Machine-learning estimates, not calculations

[estimated HSE06] hexagonal La2O3, Be on La's site next to Y on La's site (remark: shallow levels aren't counted): ε(+1/-1) referenced to the valence band edge = 1.1 eV
[estimated HSE06] monoclinic HfO2 in P21/c, interstitial Cu next to interstitial F (remark: shallow levels aren't counted): ε(+1/0) referenced to the valence band edge = 2.62 eV
[ML-estimated HSE06] 4H-SiC, extra Fe atom between lattice sites paired with the Li_Si substitutional defect at nearest-neighbour distance (remark: shallow levels aren't counted): +1/0 level, VBM-referenced = 0.43 eV
[estimated HSE06] wurtzite AlN, B_Al-Ga_N complex (remark: shallow levels aren't counted): thermodynamic -1/-2 level above the valence band = 4.58 eV